Surrogate-model predictions (not first-principles results):

Q: What does ML-r2SCAN+rVV10 with HSE06 band edges give for TiN (001)/LiNbO3 (11−20)?
A: The n-type SBH is 0.77 eV.

Task: estimate the ML-r2SCAN+rVV10 with HSE06 band edges result for Pb (111)/Na2O (110).
Answer: n-type SBH 0.75 eV

Task: estimate the ML-r2SCAN+rVV10 with HSE06 band edges result for RuAl (110)/Sr2TiO4 (001).
Answer: n-type SBH 0.45 eV

Q: What does ML-r2SCAN+rVV10 with HSE06 band edges give for Nb (110)/KBr (110)?
A: The n-type SBH is 1.28 eV.

Q: What does ML-r2SCAN+rVV10 with HSE06 band edges give for CuPd (110)/InTaO4 (010)?
A: The n-type SBH is 2.20 eV.

Q: What does ML-r2SCAN+rVV10 with HSE06 band edges give for CuZn(110) on ZnF2(100) (rutile structure)?
A: The n-type SBH is 1.31 eV.

Task: estimate the ML-r2SCAN+rVV10 with HSE06 band edges result for Pb (111)/LaInO3 (010).
Answer: n-type SBH 1.61 eV

Task: estimate the ML-r2SCAN+rVV10 with HSE06 band edges result for Ag (111)/Ti-terminated CaTiO3 (010).
Answer: n-type SBH 0.41 eV

Task: estimate the ML-r2SCAN+rVV10 with HSE06 band edges result for Al3Sc (111)/rutile-structured TiO2 (101).
Answer: n-type SBH 0.33 eV

Q: What does ML-r2SCAN+rVV10 with HSE06 band edges give for Ru (0001)/brookite-structured TiO2 (001)?
A: The n-type SBH is 0.75 eV.

Task: estimate the ML-r2SCAN+rVV10 with HSE06 band edges result for Pb (001)/SrHfO3 (001).
Answer: n-type SBH 2.09 eV

Q: What does ML-r2SCAN+rVV10 with HSE06 band edges give for Tl (0001)/KCl (110)?
A: The n-type SBH is 2.48 eV.